Estimated by a model fitted to DFT

{"compound": "rhombohedral Y₂C(0001)/hexagonal La(0001)", "method": "ML-estimated r2SCAN+rVV10", "work of separation per unit area [J/m2]": 1.78}
{"compound": "P63/mcm Sc5Si3(0001) on P-1 CaGe2O5(010)", "method": "ML-estimated r2SCAN+rVV10", "remark": "this method failed a lab check: work of separation", "work of separation per unit area [J/m2]": 2.11}
{"compound": "cubic Li(110)/cubic SrMg(100)", "method": "ML-estimated r2SCAN+rVV10", "work of separation per unit area [J/m2]": 1.1}
{"compound": "monoclinic MoTe₂(001)/rhombohedral RbSmO₂(101̄1)", "method": "ML-estimated r2SCAN+rVV10", "remark": "this method failed a lab check: work of separation", "work of separation per unit area [J/m2]": 0.41}
{"compound": "Ni(111) on BeAl2O4(100) (olivine structure)", "method": "ML-estimated r2SCAN+rVV10", "remark": "this method failed a lab check: a work of adhesion's change between two substrates", "interface separation energy [J/m2]": 1.8}
{"compound": "hexagonal Pt₂Ge(101̄0)/cubic PbSe(100)", "method": "ML-estimated r2SCAN+rVV10", "remark": "this method failed a lab check: work of separation", "work of separation per unit area [J/m2]": 1.2}
{"compound": "orthorhombic Ru₂Si(001)/tetragonal SmSF(001)", "method": "ML-estimated r2SCAN+rVV10", "remark": "this method failed a lab check: work of separation", "work of separation per unit area [J/m2]": 1.66}
{"compound": "Cu3Au(111) on MgB2(10−11) (aluminium diboride structure)", "method": "ML-estimated r2SCAN+rVV10", "remark": "this method has passed no lab check, and failed one on pairs that react", "interface separation energy [J/m2]": 2.68}